Predictions of a model fitted to DFT.

At the ML-r²SCAN+U level, Cs4La3CeO8 in R-3m shows an electron effective mass m* of 0.6 m_e.
At the ML-r²SCAN level, AgCu2F8 in I222 shows an electron effective mass m* of 6 m_e.
According to ML-r²SCAN+rVV10, KRb2ZrBi2 in P3_121 has an electron effective mass m* of 0.7 m_e.
At the ML-r²SCAN+rVV10 level, Rb3NbSe4 in I-43m shows an electron effective mass m* of 1.2 m_e.
According to ML-r²SCAN+U, Fr3VI6·4H2O in Immm has an electron effective mass m* of 14 m_e.
According to ML-r²SCAN+U+rVV10, Ba3Ti2VO8 in P-3m1 has an electron effective mass m* of 2.3 m_e.
At the ML-r²SCAN level, NaCsGe4O9 in Pca2_1 shows an electron effective mass m* of 0.4 m_e.
At the ML-r²SCAN+rVV10 level, C14H13AgCl2O10 in P-1 shows an electron effective mass m* of 6 m_e.